Estimated by a model fitted to DFT

Within surrogate HSE, the H_i–Fe_Hf center in monoclinic HfO2 is found to have an E_bind (> 0 is attractive) for Fe_Hf× + H_i• -> (Fe_Hf-H_i)• of 0.32 eV.

Within ML-HSE, the F_i–Be_Ge center in zinc-blende Si0.5Ge0.5 (alloy with ordered site occupancy) is found to have an E_bind (> 0 is attractive) for n-type limit, E_F = E_c of 0.03 eV.

The O_i–S_O center in monoclinic Ga2O3 was studied in ML-estimated HSE, where its E_bind (> 0 is attractive) for S_O× + O_i× -> (S_O-O_i)× equals 0.58 eV.

The N_O–Mg_Y center in bixbyite Y2O3 was studied in surrogate HSE, where its E_bind (> 0 is attractive) for Mg_Y′ + N_O× -> (Mg_Y-N_O)′ equals 0.3 eV.